Values estimated by a neural network for known or invented materials (not first-principles results)

formula & space group & case & theory & remark & result \\
\hline
Pt6Zn3As4S12 & R3, no. 146 & antisite Pt on the Zn sublattice (Pt_{Zn}) & ML-r2SCAN with HSE06 band edges & further charges may be stable & transition level above valence band (0/-1) 0.86 eV \\
CaSi(PO4)2 & C2/m & interstitial H, in the growth that favours it most & ML-r2SCAN with HSE06 band edges & further charges may be stable & formation energy with Fermi level in mid gap 1.95 eV \\
GaAs/Al0.375Ga0.625As0.9375Sb0.0625 heterojunction, strained to Si0.75Ge0.25 (001) & - & - & ML-HSE06 + SOC & this method failed a lab check & electron barrier from the first layer into the second 0.11 eV \\
Ca2UHfN4 & P2/m, no. 10 & (001) slab & ML-r2SCAN meta-GGA & - & work function 2.75 eV \\
TaZnGaAl & I-4m2, no. 119 & (100) slab & ML-r2SCAN meta-GGA & - & work function 4.35 eV \\
In0.375Ga0.625As/GaAs0.9375P0.0625 on In0.375Ga0.625As(110) & - & - & ML-HSE06 + SOC & this method failed a lab check & hole barrier from the first layer into the second -0.05 eV \\
W2N (ditungsten nitride) & Pmmn, no. 59 & (011) slab & ML-r2SCAN meta-GGA & - & surface energy 2.92 J/m2 \\
a-HfSiO4 covered by ZrNi & - & - & ML-r2SCAN meta-GGA & a learned potential made the glass; this method failed a lab check & effective work function 3.95 eV \\
AgHg2BS4 & I-42m, no. 121 & (101) slab, from the bulk band edges & ML-HSE06 hybrid DFT & - & ionization potential 6.21 eV \\
Na2H2S & C2/c, no. 15 & - & ML-r2SCAN meta-GGA & - & electron effective mass 0.57 m_e \\
SrCuAs & P6_3/mmc, no. 194 & H interstitial defect (H_{i}) & ML-DD-RSH-CAM & further charges may be stable & transition level above valence band (0/-1) 0.00 eV \\
CdSbS2Cl & Pnma, no. 62 & Li at the Cd position (Li_{Cd}) & ML-r2SCAN with HSE06 band edges & further charges may be stable & transition level above valence band (0/-1) 0.22 eV \\